Estimated by a model fitted to DFT

polar orthorhombic HfO2, Si substituting for Hf directly beside the C_Hf substitutional defect | ML-HSE06 (remark: shallow levels aren't counted) | transition level above valence band (+1/0): 1.13 eV
GaAs in F-43m, migration of interstitial Co, zinc-blende, charge 0 | ML-r2SCAN | long-range migration barrier: 0.32 eV
zinc-blende GaP in F-43m, S_P-Y_Ga complex | surrogate HSE06 | binding energy at E_F = the valence band's top: 0.24 eV
hafnon (HfSiO4), Ti substituting for Hf as a nearest neighbour of C at an interstitial site | ML-predicted HSE06 | binding energy (positive if they attract) (Ti_Hf(0) + C_i(+4) → Ti_Hf–C_i(+4)): 0.84 eV
beta-Ga2O3, nearest-neighbour pair of one Si atom in place of a host O atom and Y substituting for Ga | ML-estimated HSE06 | fixed-charge binding energy (q = -2): -0.3 eV
CaF2 in Fm-3m, -1 state of Sc on the Ca site paired with a Ca vacancy, fluorite-type | surrogate r2SCAN | hopping barrier for long-range diffusion: 2.2 eV
sphalerite ZnSe, Ga_Zn substitutional defect with one N atom in an interstitial position as its nearest neighbour | ML-HSE06 | binding energy (Fermi level at the conduction band's bottom): 0.82 eV
germanium, Te_Ge substitutional defect with the Ba_Ge substitutional defect as its nearest neighbour | ML-HSE06 | binding energy (positive if they attract) (Ba_Ge(-1) + Te_Ge(+2) → Ba_Ge–Te_Ge(+1)): 1.26 eV
diamond cubic Si in Fd-3m, nearest-neighbour configuration of an interstitial Na atom and Se at a site normally held by Si | ML-predicted HSE06 | binding energy (positive if they attract) (Fermi level at the conduction band's bottom): 0.57 eV
α-GaN, nearest-neighbor pair of Ta in place of one Ga atom and B replacing a Ga atom | ML-estimated HSE06 | neutral binding energy: 0.34 eV
zinc-blende ZnS, interstitial Mn with Sn at a site normally held by Zn as its nearest neighbour | estimated HSE06 (remark: shallow levels aren't counted) | energy of the +4/+3 transition above the valence band top: 0.21 eV
4H-SiC in P63mc, Be on Si's site next to vanadium (V, which isn't a vacancy) on Si's site | surrogate HSE06 hybrid DFT (remark: shallow levels aren't counted) | (-/2-) level relative to the valence band maximum: 1.96 eV
HfZrO4 in Pc, one B atom in place of a host Hf atom directly beside the C_Zr substitutional defect, an ordered alloy | ML-estimated HSE06 | complex binding energy, B_Hf(+1) + C_Zr(+3) → B_Hf–C_Zr(+4): 1.4 eV
monoclinic ZrO2, Zn_Zr substitutional defect paired with the Ti_Zr substitutional defect at nearest-neighbour distance | ML-predicted HSE06 | complex binding energy, Ti_Zr(+2) + Zn_Zr(+1) → Ti_Zr–Zn_Zr(+3): 0.12 eV
TiO2, -6 state of vacancy-assisted Be on Ti sites (with V_Ti), rutile | ML-predicted r2SCAN | energy barrier for diffusion (excluding formation): 1.48 eV
rhombohedral LaAlO3, Sc_La-V_O pair | surrogate HSE06 | binding energy (positive if they attract) (between neutral defects): 0.07 eV
GaSb in F-43m, Sr on Ga moving with a neighbouring V_Ga [-4], zinc-blende | surrogate r2SCAN | rate-limiting migration barrier: 2.29 eV
wurtzite AlN in P63mc, Ga_N substitutional defect in the first coordination shell of B occupying one Al site | ML-HSE06 | binding energy (positive if they attract) (between neutral defects): 1.61 eV
InGaAs2, F(As) diffusing via V(As) with charge +3, ordered zinc-blende | ML-HSE06 | migration energy: 2.32 eV
sinoite (Si2N2O), Ge_Si-V_N pair | estimated HSE06 | fixed-charge binding energy (q = -1): 1.59 eV
beta-Si3N4, nearest-neighbour pair of the Y_Si substitutional defect and Ge on the Si sublattice | estimated HSE06 | complex binding energy, Ge_Si(0) + Y_Si(-1) → Ge_Si–Y_Si(-1): -0.05 eV
zircon, ZrSiO4, nearest-neighbor pair of substitutional W on the Si sublattice and Be substituting for Zr | ML-predicted HSE06 (remark: shallow levels aren't counted) | +1/0 charge-state transition energy above the VBM: 0.59 eV
SiGe, ordered as zinc blende (the real alloy is random), B at a Si site next to a Na_i interstitial | estimated HSE06 | binding energy (positive if they attract) (between neutral defects): 1.44 eV
Y2O3, B atom at an interstitial site, q = -1, bixbyite | ML-predicted HSE06 | migration energy: 1.65 eV
tetragonal SrTiO3 in I4/mcm, single Ta atom replacing Ti next to La substituting for Sr | estimated HSE06 | charge-neutral pair binding energy: -0.18 eV
h-BN in P63/mmc, Fe at a site normally held by B in the first coordination shell of one Y atom in place of a host B atom | surrogate HSE06 (remark: shallow levels aren't counted) | transition level above valence band (+1/0): 1.35 eV
bixbyite Sc2O3, complex of substitutional Ge on the Sc sublattice and Mn on the Sc site | surrogate HSE06 (remark: shallow levels aren't counted) | E_C − ε(+2/+1): 4.09 eV
wurtzite ZnO, complex of rhenium replacing a zinc atom and a missing oxygen atom | ML-HSE06 (remark: shallow levels aren't counted) | +3/+2 thermodynamic level below the CBM: 1.42 eV
hexagonal La2O3, Cr interstitial beside Si replacing a La atom | estimated HSE06 | binding energy (positive if they attract) (Si_La(-1) + Cr_i(0) → Si_La–Cr_i(-1)): 1.48 eV
α-Al2O3 in R-3c, nearest-neighbour configuration of Fe on the Al sublattice and the Cl_O substitutional defect | ML-predicted HSE06 | binding energy with pair and constituents neutral: 4.89 eV
InGaZnO4 in P2/m, Si in place of one Ga atom next to an O_i interstitial, an ordered alloy | ML-estimated HSE06 | binding energy (positive if they attract) (Si_Ga(+1) + O_i(0) → Si_Ga–O_i(+1)): 0.21 eV
2H-MoS2 in P63/mmc, La_Mo-Ti_Mo complex | estimated HSE06 | association energy for La_Mo(-1) + Ti_Mo(-2) → La_Mo–Ti_Mo(-3): -0.74 eV